Surrogate-model predictions

Formula & Theory & Remark & W$_{sep}$ [J/m^2] \\
\hline
ZrRh$_{3}$(100) covered by Ti$_{2}$GaC(0001) & ML-r²SCAN+rVV10 & - & 5.7 \\
MgCu$_{2}$(100) covered by NdCd(110) & ML-r²SCAN+rVV10 & - & 2.1 \\
CuInS$_{2}$(101) covered by TmIn$_{3}$(111) & ML-r²SCAN+rVV10 & this method failed a lab check: work of separation & 1.2 \\
Pm-3m SrMnO3(111) on P63/mmc LiO(0001) & ML-r²SCAN+rVV10 & - & 1.7 \\
Ti(10-10) covered by Cu$_{2}$SnTe$_{3}$(010) & ML-r²SCAN+rVV10 & - & 2.8 \\
NiMnSb(100) covered by PtSn(10-11) & ML-r²SCAN+rVV10 & - & 2.9 \\
ScN(100) covered by CaI$_{2}$(0001) & ML-r²SCAN+rVV10 & - & 0.3 \\
HfSe$_{2}$(0001) covered by Bi$_{2}$Te$_{3}$(0001) & ML-r²SCAN+rVV10 & - & 0.2 \\